| Compound | Functional | Electron barrier [eV] |
|---|---|---|
| NiAl(110) on MgCO3(10−14) (calcite structure) | ML-r²SCAN+rVV10 with HSE06 band edges | 2.72 |
| Zr (0001) coating on Ga2O3 (100) (β-gallia structure) | ML-r²SCAN+rVV10 with HSE06 band edges | 0.12 |
| Hf(0001) on Li3PO4(010) (lithiophosphate structure) | ML-r²SCAN+rVV10 with HSE06 band edges | 3.13 |
| Fe (110) coating on KCl (001) (rock salt type) | ML-r²SCAN+rVV10 with HSE06 band edges | 2.33 |